Crystal, Symmetry, Theory, Incompressibility [GPa]
Y6CrGe2S14, #35, ML-r2SCAN, 70
Bi7ThRu8O24, #6, ML-r2SCAN, 163
Mg4CdPd2, #12, ML-r2SCAN, 68
MoRh5, Cmmm, ML-r2SCAN, 289